Estimates for ideal, clean interfaces

{"compound": "film of In(101) on CaWO₄(001)", "method": "ML-estimated r²SCAN+rVV10", "remark": "this method failed a lab check: a work of adhesion's change between two substrates", "work of separation W_sep [J/m²]": 0.36}
{"compound": "hexagonal Mo₂GaC(0001) on cubic TaN(100)", "method": "ML-estimated r²SCAN+rVV10", "work of separation W_sep [J/m²]": 4.19}